Calculated results with some random noise added

## m-hafnium oxide, N<sub>O</sub>-F<sub>O</sub> complex
approximate DFT-HSE06 results
binding energy (isolated defects minus complex) for (F<sub>O</sub>–N<sub>O</sub>)<sup>3+</sup> formed from F<sub>O</sub><sup>+</sup> + N<sub>O</sub><sup>2+</sup>: -0.11 eV